Task: estimate the ML model of a dielectric-dependent hybrid + SOC result for the PbSn0.5Ti0.5O3/LaScO3 heterojunction, coherently strained to (001)-oriented YAl0.5Lu0.5O3 (remark: this method failed a lab check).
Answer: electron barrier from the first layer into the second 2.4 eV

Q: What does ML-PBEsol+U give for BaLaO6ScZr (space group P-1, triclinic)?
A: The electronic permittivity is 4.9.

Task: estimate the ML model of the study of a defect (r2SCAN, against HSE06's band edges, with one trapped carrier's self-interaction removed) result for a Ge atom occupying a P lattice site (Ge_P) in AlCa3Na3P4 (space group P63mc, hexagonal) (remark: further charges may be stable).
Answer: defect's formation energy in mid-gap, under the growth that favours it 0.7 eV

Q: What does ML-r2SCAN with HSE06 band edges give for c-BN(001) covered by Zr2Rh (remark: this method failed a lab check)?
A: The electron barrier is 3.5 eV.

Task: estimate the ML-hybrid DFT (HSE06) result for a S antisite on the As site (S_As) in As4In4MgS (space group R3m, rhombohedral) (remark: further charges may be stable).
Answer: transition level above valence band (+1/0) 0.7 eV

Task: estimate the ML-hybrid DFT (HSE06) result for Ag7Bi2Cd7Cl35Li (space group P21/c, monoclinic).
Answer: predicted band gap 0.1 eV

Q: What does ML-DFT (r2SCAN) give for the (001) surface of Co2FeSn3 (space group Cmmm, orthorhombic)?
A: The surface energy is 1.0 J/m².

Task: estimate the ML-DFT (r2SCAN) result for AlAs(001) covered by WNi4.
Answer: interface energy 0.9 J/m²

Q: What does ML-DFT (r2SCAN) give for melt-quenched amorphous HfO2-B2O3-Nb2O5-ZrO2 (molar ratio 40:19.3:14:26.7) (remark: a learned potential made the glass)?
A: The static dielectric constant is 16.

Task: estimate the ML-r2SCAN with hybrid band edges result for amorphous Nd0.8Zn0.2O1.4 on GaN (remark: a learned potential made the glass; this method failed a lab check; 4f levels left out).
Answer: electron barrier 1.1 eV

Q: What does ML-DFT (r2SCAN) give for melt-quenched amorphous Al0.54Si0.36Ta0.1O1.5N0.19 (remark: a learned potential made the glass)?
A: The static dielectric constant is 8.

Task: estimate the ML-r2SCAN+U and HSE06 result for MgNiO2 (space group R-3m, rhombohedral).
Answer: electronic permittivity 3.8